Calculated results with some random noise added

At the approximate HSE06 level, the Zr vacancy (VZr) in baddeleyite (ZrO<sub>2</sub>) (remark: the host may rearrange around v_Zr(-1); v_Zr can rearrange into a lower defect) shows a (-/4-) defect level above the top of the valence band of 2.47 eV.